Machine-learning estimates, not calculations

Q: What does ML-estimated r²SCAN+rVV10 give for the N-terminated Ta2N (11−21) (ε-Fe2N type)/Au (111) interface (remark: this method has passed no lab check, and failed one on pairs that react)?
A: The work of separation is 1.52 J/m².

Q: What does ML-estimated r²SCAN+rVV10 give for the Ta-terminated TaB2 (0001) (aluminium diboride type)/Zr (0001) interface (remark: this method has passed no lab check, and failed one on pairs that react)?
A: The work of separation is 4.78 J/m².